{"formula": "Sc3Ru2Co", "sg": "P-3m1", "xc": "ML-DFT (r2SCAN)", "enthalpy of formation [eV per atom]": -0.47}
{"formula": "non-crystalline Y17.1Si13.8Al6.3O62.8", "xc": "ML-DFT (r2SCAN)", "remark": "a learned potential made the glass", "low-frequency dielectric constant": 11.0}
{"formula": "Ir (111)/CaTiO3 (001) (orthorhombic perovskite structure) interface", "xc": "ML-r2SCAN+rVV10 with HSE06 band edges", "barrier height Φ_Bn [eV]": 0.57}
{"formula": "Np3Te4", "sg": "P63/m", "case": "(10-10) surface", "xc": "ML-RPBE", "O adsorption energy (RPBE) [eV]": -2.16}
{"formula": "Cs2SnSeS2", "sg": "C2/m", "xc": "ML-r2SCAN+rVV10", "effective mass of holes [m0]": 2.44}
{"formula": "Ti5MgAl4", "sg": "P4/mmm", "xc": "ML-DFT (r2SCAN)", "free-carrier plasma frequency [eV]": 3.49}
{"formula": "InGaP2", "sg": "R3m", "case": "Mn on Ga's site", "xc": "ML-r2SCAN with HSE06 band edges", "remark": "further charges may be stable", "transition level ε(0/-) measured from the VBM [eV]": 0.35}
{"formula": "(10-1)-oriented FrGe2Se4 surface", "sg": "P-1", "xc": "ML-RPBE", "S adsorption energy (RPBE) [eV]": 0.65}
{"formula": "Ca18CdHgO20", "sg": "Cmmm", "xc": "ML-DFT (r2SCAN)", "bulk modulus K [GPa]": 117}
{"formula": "ScAs/Ge (110)", "xc": "ML-r2SCAN with HSE06 band edges", "remark": "this method failed a lab check", "barrier height Φ_Bn [eV]": 0.47}
{"formula": "Be3TeC", "sg": "Pm-3m", "xc": "ML-DFT (r2SCAN)", "shear modulus [GPa]": 89}
{"formula": "Sr3V2O8 (01-15)/CuGaSe2 (103) interface", "xc": "ML-r2SCAN+rVV10", "remark": "this method failed a lab check", "work of separation per unit area [J/m2]": 1.02}
{"formula": "Be2PO3Sb", "sg": "Pnnm", "case": "temperature: 300", "xc": "ML-DFT (r2SCAN)", "Tr(κ_L)/3 of the isotopically pure material at 300 K (BTE, r2SCAN functional) [W/m·K]": 13.0}
{"formula": "amorphous Zr59Ti22Al19 oxide", "xc": "ML-r2SCAN+rVV10", "remark": "a learned potential made the glass", "mass density ρ_m [g/cm^3]": 4.82}
{"formula": "Ba6Bi5Sb3O19", "sg": "Pnma", "xc": "ML-G0W0 with spin-orbit coupling", "estimated band gap E_g [eV]": 2.36}
{"formula": "Ba2NiO5", "sg": "P2", "xc": "ML-DFT (r2SCAN)", "estimated band gap E_g [eV]": 0.58}